We used a machine-learned model to estimate what the named method would give for every value below; these are not calculations or measurements. Some random noise has been added.

The interfacial dopant segregation energy obtained with surrogate DFT-r2SCAN for the Ni_i defect at the interface of SiGe (001) with an overlayer of Er₅Si₃ (remark: an idealized interface) is -1.9 eV.
Within the surrogate DFT-HSE06 approximation, the overall cluster binding energy (all species neutral, positive when more stable than the fully separated parts) for the Bi4V cluster in Si (silicon) takes the value about 6.87 eV.
The value we adopt for the surrogate DFT-r2SCAN dopant segregation energy (best interface site relative to the semiconductor interior, negative if the interface is preferred) of Zn on a host lattice site where Sc meets Ge (111) (remark: an idealized interface) is -0.8 eV.
The binding energy (positive if they attract) (between neutral defects) obtained with surrogate DFT-HSE06 for a missing As atom neighboring substitutional Ag on the Ga site in CuAu-type InGaAs₂ (an ordered alloy) is 1.35 eV.
If you need the bulk-to-interface transfer energy (dopant energy at the best interface site minus that in the semiconductor) for P on a host lattice site at the interface of Ge (001) with an overlayer of LaZn₅ (relaxed from COD 2233312) (remark: an idealized interface), surrogate DFT-r2SCAN gives -1.8 eV.
The surrogate DFT-HSE06 prediction for the total neutral-cluster binding energy of a vacant site bordered by two Te and two In in substitutional positions in diamond-cubic Ge is 6.58 eV.
Entry for a C dopant on a S site neighboring a Mo interstitial defect in zinc blende ZnS (F-43m, no. 216): surrogate DFT-HSE06 binding energy for neutral defects (energy cost of separating the pair) = 4.99 eV.
The entry for an interstitial H atom at the VN (rock salt)/Si (111) interface (remark: an idealized interface) records the surrogate DFT-r2SCAN interfacial dopant segregation energy as about -0.5 eV.
As for interstitial Cr held at the Be2V cluster in diamond cubic Si (Fd-3m), the sequential binding energy (energy with which the preformed neutral cluster holds one further neutral interstitial) with surrogate DFT-HSE06 comes out at 1.72 eV.
For interstitial S bound to the dopant-decorated vacancy Se2V in diamond-cubic germanium (Fd-3m, No. 227) (remark: all defects neutral), the surrogate DFT-HSE06 stepwise interstitial binding energy is 2.8 eV.
Estimated binding energy (positive if they attract) (between neutral defects) for the H-Ti pair (H_{C}–Ti_{i}) in 4H-SiC (surrogate DFT-HSE06): about 4.38 eV.
For the vacancy-Sc pair (V(F)–Sc(Ca)) in fluorite CaF₂, surrogate DFT-HSE06 gives the Eb (energy cost of separating the pair) for neutral pair from neutral constituents as 0.34 eV.
For RuAl (110) on YAlO₃ (100) (orthorhombic perovskite type) with 2.6 atoms of B per square nanometre between them (remark: this method failed a lab check: a work of adhesion's change between two substrates), the surrogate r²SCAN+rVV10 relaxed interfacial work of separation is 1.7 J m⁻².
The surrogate r²SCAN+rVV10 interfacial work of separation (both surfaces relaxed, impurity retained by the one that binds it more strongly) for Ni (001) on Pd-ended PdCoO₂ (0001) (delafossite type) with 1.0e15 S atoms per square centimetre between them (remark: this method has passed no lab check, and failed one on pairs that react) is 3.27 J m⁻².
The short answer is that the surrogate DFT-HSE06 binding energy (positive if they attract) (between neutral defects) for a Ru_i-N_i pair in Ge is about 1.89 eV.
As for a vacancy with three Bi and one Mg on neighbouring lattice sites in diamond-cubic Ge (Fd-3m) (remark: all defects neutral), the overall binding energy with surrogate DFT-HSE06 comes out at 6.10 eV.
According to surrogate DFT-HSE06, the association energy (neutral defects, energy cost of separating the pair) for a N–Na defect pair (Nᵢ–Na_Sn) in tetragonal SnO equals 0.33 eV.
